Estimates for ideal, clean interfaces

Task: estimate the surrogate r²SCAN+rVV10 result for P63mc PbI2(0001) [4H polytype] on Cmc21 Rb2Se3(110).
Answer: work per unit area to separate the interface into two free surfaces 0.2 J m⁻²

Q: What does surrogate r²SCAN+rVV10 give for R-3m NaYS2(0001) on P2/c GdTaO4(010)?
A: The work per unit area to separate the interface into two free surfaces is 0.41 J m⁻².

Q: What does surrogate r²SCAN+rVV10 give for the P-6m2 NbN(10-10)/I-42m V3S(110) interface?
A: The work per unit area to separate the interface into two free surfaces is 3.45 J m⁻².

Q: What does surrogate r²SCAN+rVV10 give for the I4/mmm TiAl3(001)/Pm-3m BaZrO3(100) interface (remark: this method failed a lab check: work of separation)?
A: The work per unit area to separate the interface into two free surfaces is 1.53 J m⁻².

Task: estimate the surrogate r²SCAN+rVV10 result for the Pm-3m RuAl(110)/R-3c Al2O3(01-12) interface (remark: this method failed a lab check: work of separation).
Answer: work per unit area to separate the interface into two free surfaces 1.55 J m⁻²

Task: estimate the surrogate r²SCAN+rVV10 result for the Cmcm YSi(010)/Pm-3m HoTl(110) interface.
Answer: work per unit area to separate the interface into two free surfaces 1.74 J m⁻²

Q: What does surrogate r²SCAN+rVV10 give for the Pm-3m Ba3SnO(100)/Fm-3m Co2FeAl(100) interface?
A: The work per unit area to separate the interface into two free surfaces is 2.29 J m⁻².

Q: What does surrogate r²SCAN+rVV10 give for the P63/mmc Dy(0001)/Fd-3m TiW(110) [bcc (110)] interface?
A: The work per unit area to separate the interface into two free surfaces is 3.16 J m⁻².

Q: What does surrogate r²SCAN+rVV10 give for F-43m AlSb(110) on Fm-3m K2O(110)?
A: The work per unit area to separate the interface into two free surfaces is 1.71 J m⁻².

Task: estimate the surrogate r²SCAN+rVV10 result for the Pnma NiGe(011)/Pm-3m TmAu(111) interface.
Answer: work per unit area to separate the interface into two free surfaces 2.79 J m⁻²

Task: estimate the surrogate r²SCAN+rVV10 result for the Pm-3m SrHg(110)/P43212 SiO2(101) interface (remark: this method failed a lab check: work of separation).
Answer: work per unit area to separate the interface into two free surfaces 2.49 J m⁻²

Q: What does surrogate r²SCAN+rVV10 give for the P63/mmc Mg(10-11)/I4/mmm In(110) interface?
A: The work per unit area to separate the interface into two free surfaces is 1.26 J m⁻².

Q: What does surrogate r²SCAN+rVV10 give for Pmmn CuTe(001) on Fm-3m ThP(100)?
A: The work per unit area to separate the interface into two free surfaces is 1 J m⁻².

Q: What does surrogate r²SCAN+rVV10 give for the R-3m LiPb(11-20)/Pnma Ni3B(010) interface?
A: The work per unit area to separate the interface into two free surfaces is 2.59 J m⁻².

Q: What does surrogate r²SCAN+rVV10 give for Cmcm ScGe2(010) on Cmcm Sr3Sn2O7(100) (remark: this method failed a lab check: work of separation)?
A: The work per unit area to separate the interface into two free surfaces is 1.04 J m⁻².

Task: estimate the surrogate r²SCAN+rVV10 result for the interface between Pt(001) and Hf-ended SrHfO3(101) (orthorhombic perovskite structure) (remark: this method failed a lab check: a work of adhesion's change between two substrates).
Answer: reversible work per unit area to separate the interface into two free surfaces 1.75 J m⁻²